The ML-estimated C12 of cubic Ag1 Cu2 Mn1 (#225), for what it's worth, is 85 gigapascals.